crystal & space group & system & method & result \\
\hline
monoclinic Ca3La(CN2)2F5 & #8 & Ca(i) diffusion, ion charge: 2, path: the easiest & ML-r²SCAN on a learned potential's paths & migration barrier 0.9 eV \\
NiAl2SiO6 & R3 & at 300 K & ML-r²SCAN+U & isotopically pure lattice thermal conductivity 21 W/(m K) \\
hexagonal Zr3Ni2PtAl3 & #189 & - & ML-r2SCAN meta-GGA & plasma frequency 3.0 eV \\
TiN on AlP(001) & - & - & ML-r2SCAN meta-GGA & interface energy 1.8 J/m² \\